Machine-learning estimates, not calculations

[estimated hybrid DFT (HSE06)] beta-Si₃N₄, phosphorus–bromine defect pair (P_{Si}–Br_{N}): E_b for (Br_{N}-P_{Si})• formed from Br_{N}× + P_{Si}• (isolated defects minus complex) = 1.91 eV
[ML-estimated hybrid DFT (HSE06)] wurtzite ZnO (P63mc), vacancy of Zn next to interstitial Co: E_b for neutral pair from neutral constituents (isolated defects minus complex) = 5.77 eV